Calculated results with some random noise added

| Compound | Space group | System | Functional | Remark | Result |
|---|---|---|---|---|---|
| alpha-Al2O3 | - | (C_Al + Vac_O) complex | approximate HSE06 | C_Al–v_O(-2) can rearrange into a lower defect; C_Al–v_O(-4) can rearrange into a lower defect; C_Al–v_O(-4) may not be converged; C_Al–v_O can rearrange into a lower defect; the host may rearrange around C_Al–v_O(-4) | transition level above valence band (-2/-4) 7 eV |
| 4H-SiC | P63mc | (As_Si + Vac_Si) complex | approximate HSE06 | As_Si–v_Si can rearrange into a lower defect | transition level above valence band (-1/-2) 2.17 eV |